Machine-learning estimates, not calculations

- film of NiSi (111) on SnSb2Te4 (0001): ML-estimated r2SCAN+rVV10 (remark: this method failed a lab check: work of separation) ideal work of separation (W_sep) 1.2 J/m^2
- film of Si2N2O (100) on AlN (11-20): ML-estimated r2SCAN+rVV10 ideal work of separation (W_sep) 2.7 J/m^2
- film of Ti2InN (0001) on ZrTe5 (010): ML-estimated r2SCAN+rVV10 ideal work of separation (W_sep) 2.2 J/m^2
- film of Sc3InN (110) on trigonal Si3N4 (10-10): ML-estimated r2SCAN+rVV10 (remark: this method failed a lab check: work of separation) ideal work of separation (W_sep) 2.9 J/m^2
- film of LaRu2 (110) on WC (11-20): ML-estimated r2SCAN+rVV10 ideal work of separation (W_sep) 4.6 J/m^2
- film of TaTe4 (110) on Sc2Se3 (001): ML-estimated r2SCAN+rVV10 (remark: this method failed a lab check: work of separation) ideal work of separation (W_sep) 0.3 J/m^2
- Pm-3m ZrRu(100) on Pnma Ba3GeO(010): ML-estimated r2SCAN+rVV10 (remark: this method failed a lab check: work of separation) ideal work of separation (W_sep) 1.7 J/m^2
- film of NbRu (101) on PtS2 (0001): ML-estimated r2SCAN+rVV10 (remark: this method failed a lab check: work of separation) ideal work of separation (W_sep) 2.3 J/m^2
- P6/mmm YCu5(10-10) on I-42d ZnGeP2(110): ML-estimated r2SCAN+rVV10 (remark: this method failed a lab check: work of separation) ideal work of separation (W_sep) 2.3 J/m^2
- Fm-3m TbAs(100) on Fm-3m ThP(100): ML-estimated r2SCAN+rVV10 ideal work of separation (W_sep) 1.8 J/m^2
- film of trigonal La2O3 (0001) on Te2O5 (100): ML-estimated r2SCAN+rVV10 ideal work of separation (W_sep) 1.2 J/m^2
- film of LaPd3 (110) on Rb2O (110): ML-estimated r2SCAN+rVV10 (remark: this method failed a lab check: work of separation) ideal work of separation (W_sep) 1.2 J/m^2
- film of VN (100) on NbSe2 (0001): ML-estimated r2SCAN+rVV10 ideal work of separation (W_sep) 1.4 J/m^2
- F-43m ScNiSb(110) on F-43m GaP(110): ML-estimated r2SCAN+rVV10 ideal work of separation (W_sep) 1.5 J/m^2
- P63/mmc Be(10-11) on Pm-3m YZn(110): ML-estimated r2SCAN+rVV10 ideal work of separation (W_sep) 2.6 J/m^2
- film of V3Sn (111) on Cs2TeBr6 (111): ML-estimated r2SCAN+rVV10 (remark: this method failed a lab check: work of separation) ideal work of separation (W_sep) 1.2 J/m^2